Surrogate-model predictions for possibly hypothetical materials (not simulated directly):

We ran ML-r2SCAN on Mn2VZn [P-6] and found that its ε_2^inter(3 eV) is 17.7.

When Zr2Al2In2Fe5Ni2 [P4/mmm] is calculated with ML-r2SCAN, the ε_2^inter(3 eV) is 14.0.

We ran ML-r2SCAN on Mg3Ag8Be [Amm2] and found that its ε_2^inter(3 eV) is 4.68.

When Zr5Ru4Zn [P4/mmm] is calculated with ML-r2SCAN, the ε_2^inter(3 eV) is 18.2.

We ran ML-r2SCAN on La3Ru3Ga8 [Immm] and found that its ε_2^inter(3 eV) is 14.8.

We ran ML-r2SCAN on Mg3IrFe4 [P4/mmm] and found that its ε_2^inter(3 eV) is 12.3.

When CaZn5Cu2 [Immm] is calculated with ML-r2SCAN, the ε_2^inter(3 eV) is 5.96.

When K3Ag2NiCl9 [P-3m1] is calculated with ML-r2SCAN+U+rVV10, the ε_2^inter(3 eV) is 0.406.

We ran ML-r2SCAN on Hf3Sc4Ti8N15 [C2/m] and found that its ε_2^inter(3 eV) is 3.02.

When NbIrCu4 [F-43m] is calculated with ML-r2SCAN, the ε_2^inter(3 eV) is 22.7.

We ran ML-r2SCAN on Ca16Hg3As4Ir3Au2 [P4/mmm] and found that its ε_2^inter(3 eV) is 8.3.

When Pd4Zn [I4/m] is calculated with ML-r2SCAN, the ε_2^inter(3 eV) is 10.7.

We ran ML-r2SCAN on ditungsten nitride (W2N) [I4_1/amd] and found that its ε_2^inter(3 eV) is 19.1.

When YHfNiZn [F-43m] is calculated with ML-r2SCAN, the ε_2^inter(3 eV) is 11.8.

We ran ML-r2SCAN on Sr2Ni2Ir [Immm] and found that its ε_2^inter(3 eV) is 11.0.

We ran ML-r2SCAN on Al2Zn3Pd5Rh2 [R-3m] and found that its ε_2^inter(3 eV) is 9.8.

When La3Cu5Pt5W6 [I-4m2] is calculated with ML-r2SCAN, the ε_2^inter(3 eV) is 17.5.

When La35Zr2Sb7Te33 [I-42m] is calculated with ML-r2SCAN+rVV10, the ε_2^inter(3 eV) is 6.39.

When MgCu2Si9 [I4_1/amd] is calculated with ML-r2SCAN, the ε_2^inter(3 eV) is 21.6.

When Ca2Au3Sn [Pmm2] is calculated with ML-r2SCAN, the ε_2^inter(3 eV) is 8.4.

When Zr15WN16 [Cmmm] is calculated with ML-r2SCAN, the ε_2^inter(3 eV) is 2.23.

We ran ML-r2SCAN+rVV10 on Ba2AuGe2 [C2/m] and found that its ε_2^inter(3 eV) is 9.9.

When Ba3Al2Ga11Si2Ni2 [P31m] is calculated with ML-r2SCAN, the ε_2^inter(3 eV) is 17.4.

When LaCu2Ag2 [I4/mmm] is calculated with ML-r2SCAN, the ε_2^inter(3 eV) is 8.4.